Rough figures, taken from calculations and perturbed at random

monoclinic HfO2 (space group P2_1/c), Si_Hf–W_Hf by approximate hybrid DFT (HSE06) (remark: some electrons of Si_Hf–W_Hf(-3) may be the host's own; some electrons of Si_Hf(-2) may be the host's own) -> binding energy (positive if bound) for Si_Hf (q = -2) + W_Hf (q = -1) ⇌ (Si_Hf-W_Hf) (q = -3) -0.15 eV
theta-Al2O3 (space group C2/m), Mg_Al–V_Al by approximate hybrid DFT (HSE06) (remark: Mg_Al–v_Al(-4) may not be converged; Mg_Al–v_Al can rearrange into a lower defect; v_Al(-3) may not be converged) -> binding energy (positive if bound) for n-type limit, E_F = E_c -0.94 eV
4H-SiC, As_Si–N_i by approximate hybrid DFT (HSE06) (remark: N_i can rearrange into a lower defect) -> binding energy (positive if bound) for As_Si (q = +1) + N_i (q = -1) ⇌ (As_Si-N_i) (q = 0) 0.77 eV